Machine-learning estimates, not calculations

Formula	Theory	Remark	Work per unit area to separate the interface into two free surfaces [J/m²]
film of V3Sb(111) on NaYS2(0001)	surrogate r2SCAN+rVV10	this method failed a lab check: work of separation	1.24
film of CoB(210) on TaN(10-11) [P-6m2]	surrogate r2SCAN+rVV10	-	4.42
film of Ru5Si3(100) on Ca(100)	surrogate r2SCAN+rVV10	-	3
Pnma FeB(110) on Im-3m Ta(110)	surrogate r2SCAN+rVV10	-	4.27
film of ZrPtGe(100) on Cs2S3(010)	surrogate r2SCAN+rVV10	this method failed a lab check: work of separation	2.74
film of GeSe(001) on CuGaS2(110)	surrogate r2SCAN+rVV10	-	0.49
P42/mnm MoO2(001) on Pm-3m TbHg(100)	surrogate r2SCAN+rVV10	-	3.76
Fm-3m Pt(111) on R-3 ZnGeO3(0001)	surrogate r2SCAN+rVV10	this method failed a lab check: work of separation	1.32
film of Mo5Si3(110) on Hf5Si3(10-10)	surrogate r2SCAN+rVV10	-	4.07
I-4 ZnGa2Te4(100) on I-42d ZnSnAs2(100)	surrogate r2SCAN+rVV10	-	0.78
film of PdGa(100) on monoclinic HfZrO4(001) [ferroelectric hafnia (100)]	surrogate r2SCAN+rVV10	this method failed a lab check: work of separation	1.14
Pm-3m YbIn(110) on Im-3m Ta(100)	surrogate r2SCAN+rVV10	-	2.7